Surrogate-model predictions

Calculations on monoclinic ScNbO4(110) on top of monoclinic Cu2GeS3(010) with estimated r2SCAN+rVV10 yield a work of separation per unit area of 0.9 J/m^2.